# Properties predicted by machine learning for known or invented materials (not first-principles results)

formula; space group; system; method; remark; result
Rb₂Si₂O₅ (rubidium disilicate); Ccc2, No. 37; -; ML-HSE06; -; clamped-ion dielectric permittivity ε(∞) 2.29
Ti(101̄1)/1L-WSe₂; -; -; ML-r²SCAN+rVV10; -; work of separation without relaxation 1.86 J/m²
V₂ZnC; P6₃/mmc, No. 194; paired C-on-V and V-on-C antisites, charge: 0; ML-r2SCAN; -; swap energy ΔE_swap for two nearby atoms 8.17 eV
P-3m1 Pr2O3(0001) on F-43m GaSb(110); -; -; ML-r²SCAN+rVV10 with HSE06 band edges; 4f levels left out; band offset VBM(Pr₂O₃) − VBM(GaSb) -3.06 eV
Co₄MnAs₃; R3, No. 146; -; ML-r2SCAN; -; predicted band gap 0.00 eV
Hf₃S; Pm3̄n, No. 223; Hf_S–S_Hf double antisite, charge: 0; ML-r2SCAN; -; swap energy ΔE_swap for two nearby atoms 3.20 eV
interface between Pb(001) and V₂O₅(001) (shcherbinaite type); -; -; ML-r²SCAN+rVV10; this method failed a lab check; reversible work per unit area to separate the interface into two free surfaces 0.72 J/m²
amorphous Ta60Al40 oxide; -; -; ML-r²SCAN+rVV10; a learned potential made the glass; density (d) 6.28 g/cm3
Ru(Te) alloy at 600 K; -; -; ML-r2SCAN; -; ΔG_seg (bulk → GB) -1.02 eV
Na₂₈H₁₄Pt₃₇Rh; R3̄m, No. 166; -; ML-r²SCAN+rVV10; -; predicted band gap 0.00 eV
Rb₂KAgCl₄; Cmcm, No. 63; -; ML-r²SCAN+rVV10; -; K0 18.8 GPa
ZrO₂ (zirconia); P2₁/c, No. 14; W_Zr defect; ML-r²SCAN with HSE06 band edges; further charges may be stable; (0/+) donor level above the valence band 3.59 eV